Calculated results with some random noise added

The magnesium–magnesium complex (Mg_Ga–Mg_Ga) in zinc-blende GaAs was studied in approximate DFT-HSE06, where its Eb (neutral defects, energy released on pairing) equals -0.34 eV.
Within approximate DFT-HSE06, Y on Ti's site next to interstitial H in anatase TiO2 (I41/amd) is found to have an Eb ((Y_Ti–H_i)[0] formed from Y_Ti[-] + H_i[+], energy released on pairing) of 0.1 eV.